Surrogate-model predictions for materials that may not exist:

With ML-r2SCAN, we obtain for Tutton salt Tl₂Mn(SO₄)₂·6H₂O an electronic dielectric constant of 2.70.

With ML-r2SCAN+U and HSE06, we obtain for NiCd₂TeO₆ (C2/c, no. 15) an electronic dielectric constant of 4.06.

With ML-HSE06, we obtain for SrHCl (P4/nmm) an electronic dielectric constant of 3.29.

Calculations on SrMgO₂ (Cmmm, no. 65) with ML-PBEsol+U yield an electronic dielectric constant of 3.57.

With ML-r2SCAN, we obtain for ZnRbCl₃ (Cmcm, no. 63) a r2SCAN electronic dielectric constant of 2.74.

With ML-HSE06, we obtain for Zn₂BaAs₂ (P-3m1, no. 164) an electronic dielectric constant of 11.0.

With ML-HSE06, we obtain for PbNd₆O₂₀P₄ (P-1, no. 2) an electronic dielectric constant of 3.42.

Calculations on CuMnSbO4 (P2/m) with ML-HSE06 yield an electronic dielectric constant of 4.20.

With ML-HSE06, we obtain for Eu₂KCsO₄ (Cmc2₁, no. 36) an electronic dielectric constant of 3.50.

With ML-r2SCAN, we obtain for lithium hexafluorogallate (Li₃GaF₆) (P2₁/c, no. 14) a r2SCAN electronic dielectric constant of 2.05.

Calculations on CsGaO2 (Pbca) with ML-HSE06, on the structure from r2SCAN+rVV10 yield an optical dielectric constant ε∞ calculated with HSE06 of 3.12.

With ML-r2SCAN and r2SCAN+rVV10, we obtain for Ga8SnGe7Te8 (P-1) an electronic dielectric constant of 12.4.